Surrogate-model predictions

Task: estimate the estimated r2SCAN+rVV10 result for Pm-3m Ni3Ge(100) on P42/mnm IrO2(110).
Answer: work of interfacial separation 3.28 J m-2

Task: estimate the estimated r2SCAN+rVV10 result for Mo2N(001) (I4_1/amd) on a PdSe2(001) (Pbca) substrate (remark: this method failed a lab check: work of separation).
Answer: work of interfacial separation 1.8 J m-2

Q: What does estimated r2SCAN+rVV10 give for Ba3SnO(110) (Pm-3m) on a Cs2O(10-14) (R-3m) substrate (remark: this method failed a lab check: work of separation)?
A: The work of interfacial separation is 0.64 J m-2.

Q: What does estimated r2SCAN+rVV10 give for V3Sb(110) (Pm-3n) on an In(101) (I4/mmm) substrate?
A: The work of interfacial separation is 3.33 J m-2.

Q: What does estimated r2SCAN+rVV10 give for PtGe2(101) (Pnnm) on an Ag(100) (Fm-3m) substrate?
A: The work of interfacial separation is 1.95 J m-2.

Task: estimate the estimated r2SCAN+rVV10 result for Sr(001) on B-terminated TiB2(0001) (remark: this method has passed no lab check, and failed one on pairs that react).
Answer: work of separation (WoS) 3.01 J m-2

Task: estimate the estimated r2SCAN+rVV10 result for In(110) (I4/mmm) on a Fe3O4(110) (Fd-3m) substrate.
Answer: work of interfacial separation 0.97 J m-2

Task: estimate the estimated r2SCAN+rVV10 result for I4/mcm Ta2Si(211) on Pnma ThS2(100) (remark: this method failed a lab check: work of separation).
Answer: work of interfacial separation 1.83 J m-2

Q: What does estimated r2SCAN+rVV10 give for HfO2(10-1) (P2_1/c) on a Ba2HfS4(001) (I4/mmm) substrate?
A: The work of interfacial separation is 1.05 J m-2.

Q: What does estimated r2SCAN+rVV10 give for HfN(100) (Fm-3m) on an Au(110) (Fm-3m) substrate?
A: The work of interfacial separation is 2.49 J m-2.

Task: estimate the estimated r2SCAN+rVV10 result for CuAu(110) (P4/mmm) on a PbF4(001) (I4/mmm) substrate (remark: this method failed a lab check: work of separation).
Answer: work of interfacial separation 1.69 J m-2

Task: estimate the estimated r2SCAN+rVV10 result for Pm-3m CuAu3(110) on Pm-3m NiAl(110).
Answer: work of interfacial separation 3 J m-2

Task: estimate the estimated r2SCAN+rVV10 result for ZnTe(100) (F-43m) on a Cu3TaTe4(100) (P-43m) substrate.
Answer: work of interfacial separation 0.75 J m-2

Task: estimate the estimated r2SCAN+rVV10 result for Im-3m V(110) on I4/mcm Ni2B(101).
Answer: work of interfacial separation 5.01 J m-2

Task: estimate the estimated r2SCAN+rVV10 result for Pm-3m NbRh3(111) on P3121 AlPO4(10-10) (remark: this method failed a lab check: work of separation).
Answer: work of interfacial separation 1.03 J m-2

Task: estimate the estimated r2SCAN+rVV10 result for LuNiSb(110) (F-43m) on a NaF(100) (Fm-3m) substrate.
Answer: work of interfacial separation 0.66 J m-2

Q: What does estimated r2SCAN+rVV10 give for F-43m BeS(110) on P21/c As2S3(010)?
A: The work of interfacial separation is 0.23 J m-2.

Q: What does estimated r2SCAN+rVV10 give for La(111) on Zr-terminated SrZrO3(010) (remark: this method failed a lab check: a work of adhesion's change between two substrates)?
A: The work of separation (WoS) is 1.85 J m-2.

Q: What does estimated r2SCAN+rVV10 give for Fm-3m Rh(110) on Fd-3m LiGa(111)?
A: The work of interfacial separation is 3.51 J m-2.

Task: estimate the estimated r2SCAN+rVV10 result for W(110) (Im-3m) on a Cu3Al(100) (Pmmn) substrate.
Answer: work of interfacial separation 4.16 J m-2

Q: What does estimated r2SCAN+rVV10 give for ZrRh3(110) (Pm-3m) on an AuBr(001) (P4_2/ncm) substrate (remark: this method failed a lab check: work of separation)?
A: The work of interfacial separation is 1.32 J m-2.

Q: What does estimated r2SCAN+rVV10 give for LuPd(111) (Pm-3m) on a RbPrSe2(10-11) (R-3m) substrate (remark: this method failed a lab check: work of separation)?
A: The work of interfacial separation is 0.96 J m-2.

Q: What does estimated r2SCAN+rVV10 give for Li2Se(110) (Fm-3m) on a BaBiO3(111) (C2/m) substrate?
A: The work of interfacial separation is 0.96 J m-2.

Q: What does estimated r2SCAN+rVV10 give for CdZnTe2(100) (P-4m2) [zincblende (110)] on a TlCl(110) (Pm-3m) substrate?
A: The work of interfacial separation is 0.29 J m-2.

Q: What does estimated r2SCAN+rVV10 give for Ta2Se(001) (P4/nmm) on an Y2Ge2O7(001) (P4_32_12) substrate (remark: this method failed a lab check: work of separation)?
A: The work of interfacial separation is 0.42 J m-2.

Q: What does estimated r2SCAN+rVV10 give for NiMnSb(111) (F-43m) on a Pd(100) (Fm-3m) substrate?
A: The work of interfacial separation is 4.2 J m-2.

Task: estimate the estimated r2SCAN+rVV10 result for Y6WO12(11-20) (R-3) on a ZnS(110) (F-43m) substrate.
Answer: work of interfacial separation 0.6 J m-2

Q: What does estimated r2SCAN+rVV10 give for Sr(10-11) (P6_3/mmc) on a CuTe(001) (Pmmn) substrate?
A: The work of interfacial separation is 1.58 J m-2.

Q: What does estimated r2SCAN+rVV10 give for YIr2(110) (Fd-3m) on a NiSb(0001) (P6_3/mmc) substrate?
A: The work of interfacial separation is 3.78 J m-2.

Q: What does estimated r2SCAN+rVV10 give for HfN(100) (Fm-3m) on an InTe(100) (Fm-3m) substrate?
A: The work of interfacial separation is 1.71 J m-2.

Task: estimate the estimated r2SCAN+rVV10 result for Zr3AlN(010) (Cmcm) on a BaI2(001) (Pnma) substrate (remark: this method failed a lab check: work of separation).
Answer: work of interfacial separation 1.01 J m-2

Q: What does estimated r2SCAN+rVV10 give for Pm-3m YAg(100) on Fm-3m HoS(100)?
A: The work of interfacial separation is 1.54 J m-2.